Surrogate-model predictions

A single I atom replacing N paired with a single Re atom replacing Ga at nearest-neighbour distance in α-GaN was studied in estimated HSE06 (remark: shallow levels aren't counted), where its energy of the +3/+2 transition above the valence band top equals 1.21 eV. The Ta-on-Ti substitution paired with the Na-on-Ti substitution at nearest-neighbour distance in rutile TiO2 was studied in surrogate HSE06, where its charge-neutral pair binding energy equals 3.1 eV. Within surrogate HSE06, the Al-on-Si substitution with the S-on-N substitution as its nearest neighbour in β-Si3N4 (remark: shallow levels aren't counted) is found to have a transition level above valence band (+1/0) of 0.16 eV. Vanadium interstitial migration in ordered crystalline indium gallium zinc oxide (space group P2/m) (q=+2) was studied in estimated r²SCAN, where its migration barrier equals 1.1 eV. Within ML-HSE06, interstitial Cu and one P atom in place of a host Si atom on neighbouring sites in α-quartz SiO2 (space group P3221) is found to have a complex binding energy, P_Si(+1) + Cu_i(-1) → P_Si–Cu_i(0) of 2.72 eV. The As_Hf-Ti_Hf complex in monoclinic HfO2 was studied in estimated HSE06 (remark: shallow levels aren't counted), where its transition level below conduction band (+2/+1) equals 5.39 eV. As at a site normally held by Al paired with Nb occupying one Al site at nearest-neighbour distance in wurtzite AlN was studied in estimated HSE06, where its binding energy with the Fermi level at mid-gap equals -0.08 eV. Within estimated r2SCAN, N migration by the interstitial mechanism in Nb (space group Im-3m) (bcc) is found to have a long-range migration barrier of 1.41 eV.